# Machine-learning estimates for real and hypothetical materials

crystal; symmetry; system; method; remark; result
Zr; P6_3/mmc, #194; dilute Cu impurity; ML-r2SCAN; -; solution energy referenced to the solute's elemental chemical potential 0.58 eV
amorphous As13Sb6Ge9Se72; -; -; ML-r2SCAN with HSE06's shift; "a learned potential made the glass; this method failed a lab check"; estimated Tauc gap 1.58 eV
YF3(010)/Pt(111) interface; -; -; ML-r2SCAN+rVV10 with HSE06 band edges; -; barrier height ΦBn 4.89 eV
TaTiF7; C2/m, #12; -; ML-r2SCAN+U+rVV10; -; effective mass of electrons 4.5 m_0
K2S; P63/mmc; -; ML-HSE06; -; ion-clamped dielectric constant 3.31
LaInO3(100)/Tl(0001) interface; -; -; ML-r2SCAN+rVV10; this method failed a lab check; interface separation energy 0.72 J/m^2
Al4ScRbCTeS5; Cm, #8; -; ML-r2SCAN; -; formation energy from the elements -1.25 eV atom⁻¹
Y2Ti2O7(100) on MgSe2(100); -; -; ML-r2SCAN+rVV10; this method failed a lab check; work of separation per unit area 0.93 J/m^2
In3PbNa3O8; R-3m, #166; -; ML-r2SCAN; -; estimated band gap 2.16 eV
NbPd3 on BP(110); -; -; ML-r2SCAN; -; interfacial energy 1.54 J/m^2
Pnma BaCu2S2(100) on Pnma GeS(100), fit 3; -; -; ML-r2SCAN+rVV10 with HSE06 band edges; -; valence band offset of BaCu2S2 with respect to GeS 0.32 eV
AuGeAs; C2, #5; Bi-on-As substitution, defect formation energy minimized over growth conditions; ML-r2SCAN with HSE06 band edges; further charges may be stable; defect formation energy E^f for a mid-gap Fermi level 0.41 eV